## FrLiLaSe3Br8 in P2_1, no. 4
ML-HSE06 results
predicted minimum direct band gap with spin-orbit coupling: 1.97 eV

## Ca8Nd4Fe9B18 in C2/m
ML-r2SCAN results
root-mean-square Fermi velocity: 1.69 ×10⁵ m/s

## Ba3CaIrO6 in R-3c, no. 167
ML-r2SCAN shifted to the HSE06 gap results
ordinary refractive index at 589 nm: 1.87

## CsSr3F6 in Cmmm, no. 65
ML-r2SCAN results
calculated density: 3.80 g/cc